Learned estimates of DFT results for materials that may not exist (not calculations)

We ran ML-r²SCAN on the Dy1 Ga1 O4(101) surface in I41/amd, tetragonal and found that its surface energy is 1.1 J/m2.

We ran ML-r²SCAN on the Al2 Mg1 O4(10-10) surface in R-3, rhombohedral and found that its surface energy is 1.7 J/m2.